Estimates for ideal, clean interfaces

TiO (20-1) on PbClF (001) by ML-r2SCAN+rVV10 (remark: this method failed a lab check: work of separation) → work of separation 0.74 J/m²
Li (110) bonded to HfSiO$_{4}$ (100) by ML-r2SCAN+rVV10 (remark: this method failed a lab check: a work of adhesion's change between two substrates) → work of separation 1.15 J/m²